Surrogate-model predictions

{"formula": "TbAs(100) [Fm-3m] grown on YCuS2(100) [Pnma]", "xc": "estimated r2SCAN+rVV10", "remark": "this method failed a lab check: work of separation", "separation work [J/m2]": 0.7}
{"formula": "RbBr(110) [Fm-3m] grown on BaAgSb(10-10) [P63/mmc]", "xc": "estimated r2SCAN+rVV10", "separation work [J/m2]": 0.4}
{"formula": "V2GaC(0001) [P63/mmc] grown on Pd(111) [Fm-3m]", "xc": "estimated r2SCAN+rVV10", "separation work [J/m2]": 5.6}
{"formula": "W(100) [Im-3m] grown on Pd13Te3(100) [Fd-3m]", "xc": "estimated r2SCAN+rVV10", "separation work [J/m2]": 5.4}